Learned estimates of DFT results (not simulated directly).

HgC4N2H4Br2 in P-1 was studied in ML-r2SCAN+rVV10, where its CBM effective mass equals 2.6 m_e.
Within ML-r2SCAN+U+rVV10, MnTlLiO4 in I-4 is found to have a CBM effective mass of 1.1 m_e.
RbZnAuS2 in Cmme was studied in ML-r2SCAN meta-GGA, where its CBM effective mass equals 0.4 m_e.
Tl3RbK2Cs6O9 in P4_32_12 was studied in ML-r2SCAN+rVV10, where its CBM effective mass equals 0.5 m_e.
VTl2Br3F in Immm was studied in ML-r2SCAN+U+rVV10, where its CBM effective mass equals 0.4 m_e.
Rb3KAg2As2 in Pm was studied in ML-r2SCAN+rVV10, where its CBM effective mass equals 0.4 m_e.
Within ML-r2SCAN+rVV10, InCl3 in C2/m is found to have a CBM effective mass of 0.6 m_e.
Within ML-r2SCAN+U+rVV10, CoYSeO6 in P21212 is found to have a CBM effective mass of 6 m_e.
Ra2TeSe2 in C2/m was studied in ML-r2SCAN+rVV10, where its CBM effective mass equals 0.4 m_e.
Mn3Ge3Te2O16 in Cm was studied in ML-r2SCAN+U, where its CBM effective mass equals 3 m_e.
Within ML-r2SCAN+rVV10, without spin-orbit coupling, over all directions, CsTl2BS3 in P21/m is found to have a CBM effective mass of 0.6 m_e.
Within ML-r2SCAN+U, Fe3Al4Ge4O18 in P-1 is found to have a CBM effective mass of 23 m_e.
SrZrNSF in P4/nmm was studied in ML-r2SCAN meta-GGA, where its CBM effective mass equals 0.5 m_e.
Rb2CaCdF6 in I4/m was studied in ML-r2SCAN meta-GGA, where its CBM effective mass equals 0.6 m_e.
Within ML-r2SCAN+rVV10, PbBi2Sn3SrS8 in Pm is found to have a CBM effective mass of 0.3 m_e.
Within ML-r2SCAN+rVV10, S7H3F3O2 in P2_1/c is found to have a CBM effective mass of 4 m_e.
Within ML-r2SCAN+U, CrCs2P3O10 in P2_1/c is found to have a CBM effective mass of 21 m_e.
Cu4GeP10 in R3m was studied in ML-r2SCAN meta-GGA, where its CBM effective mass equals 0.22 m_e.
TiK2O2S in C2/c was studied in ML-r2SCAN meta-GGA, where its CBM effective mass equals 2.1 m_e.
PdCs2I4 in I4/mmm was studied in ML-r2SCAN+rVV10, where its CBM effective mass equals 0.6 m_e.
AlRuCrTi in F-43m was studied in ML-r2SCAN meta-GGA, where its CBM effective mass equals 0.9 m_e.
Within ML-r2SCAN meta-GGA, Ba4ZrP4O16 in I4/mmm is found to have a CBM effective mass of 4 m_e.
Within ML-r2SCAN meta-GGA, Li4H2O in C2/m is found to have a CBM effective mass of 0.7 m_e.
Within ML-r2SCAN meta-GGA, Ce2Cu2O2TeSe in P4mm is found to have a CBM effective mass of 1.5 m_e.
Within ML-r2SCAN+rVV10, C12H11Br2NO2 in P-1 is found to have a CBM effective mass of 6 m_e.
Pt3Cs2Se4 in Fmmm was studied in ML-r2SCAN+rVV10, where its CBM effective mass equals 1.0 m_e.
Within ML-r2SCAN+rVV10, Ge11H14BrNO in P222 is found to have a CBM effective mass of 0.9 m_e.
In2Ba5P6 in P4_332 was studied in ML-r2SCAN+rVV10, where its CBM effective mass equals 0.9 m_e.
Within ML-r2SCAN meta-GGA, Ta2Ba2O7 in C2/m is found to have a CBM effective mass of 0.6 m_e.
Ba2ErCu3O6 in Cmcm was studied in ML-r2SCAN meta-GGA, where its CBM effective mass equals 1.4 m_e.
Within ML-r2SCAN meta-GGA, Ga2La4Si2O13 in I4/mmm is found to have a CBM effective mass of 0.7 m_e.
Within ML-r2SCAN meta-GGA, LaCuMg2S4 in Cmcm is found to have a CBM effective mass of 0.7 m_e.